Machine-learning estimates, not calculations

Formula; Case; Method; E_bind (> 0 is attractive) for neutral pair from neutral constituents [eV]
monoclinic HfO₂; (Re_Hf–Oᵢ) defect complex; estimated HSE06; 2.64